Approximate values: calculated results with some random noise added.

Modelling vacancy-assisted diffusion of substitutional Te on Si sites in 4H-SiC (2- charge state) with approximate r²SCAN, one finds that the upper-bound migration barrier for 3D percolation is about 4.26 eV.
We consider Hf interstitial migration in 4H-SiC (neutral charge state) (remark: The lowest form's or the saddle's largest moves, in the smaller cell and then in HSE06, add up to over 0.8 Å, so HSE06's value is less sure), for which the approximate r²SCAN upper-bound migration barrier for 3D percolation is 2.46 eV.
The approximate r²SCAN data give the upper-bound migration barrier for 3D percolation for S interstitial migration in hexagonal La2O3 (2+ charge state) as 1.33 eV.
The upper limit on E_mig for (0 0 1) in-plane diffusion for Br interstitial migration in ordered crystalline InGaZnO4 (1+ charge state), according to approximate r²SCAN, is 1.8 eV.
For Zr migration by the interstitial mechanism in Si2N2O (Cmc21, orthorhombic, charge +2, unpaired electrons: 2), the upper limit on E_mig for (1 0 0) in-plane diffusion at the approximate r²SCAN level of theory is 3.73 eV.
For the upper limit on E_mig for (1 0 0) in-plane diffusion for Ni migration by the interstitial mechanism in Si2N2O (Cmc21, orthorhombic, charge +1, unpaired electrons: 1), the approximate r²SCAN value is about 2.47 eV.
For Mo interstitial migration in θ-Al2O3 (2+ charge state, unpaired electrons: 2), the upper-bound migration barrier for 3D percolation expected from approximate r²SCAN is 2.70 eV.
In the case of Cr interstitial migration in monoclinic HfO2 (3+ charge state, unpaired electrons: 3), the upper-bound migration barrier for 3D percolation from approximate r²SCAN is 2.98 eV.
Note that the approximate r²SCAN upper-bound migration barrier for 3D percolation for vacancy-assisted diffusion of substitutional B on Y sites in rhombohedral YOF (3- charge state) (remark: The lowest form's or the saddle's largest moves, in the smaller cell and then in HSE06, add up to over 0.8 Å, so HSE06's value is less sure) is 4.18 eV.
Q: What is the approximate r²SCAN upper-bound migration barrier for 3D percolation for As interstitial migration in ZnO (3+ charge state) (remark: In r2SCAN a form with the displaced host atom further from the guest, or the host further rearranged, lies up to 0.4 eV below the lowest compact form)? A: about 0.85 eV.
In this work, the upper-bound migration barrier for 3D percolation for Cu interstitial migration in hexagonal La2O3 (1+ charge state) at the approximate r²SCAN level is 1.2 eV.
